| Formula | Space group | System | Functional | γ_surf [J/m2] |
|---|---|---|---|---|
| Pt2SiAs | P21/m | (11-1) slab | ML-DFT (r2SCAN) | 0.8 |
| K2SnSi3As6 | P1 | (103) slab | ML-DFT (r2SCAN) | 0.4 |
| Mn3RuGaSb5 | P3m1 | (11-20) surface | ML-r2SCAN+rVV10 | 1.0 |
| TaV2Ru3 | P4/mmm | (001) slab | ML-DFT (r2SCAN) | 2.8 |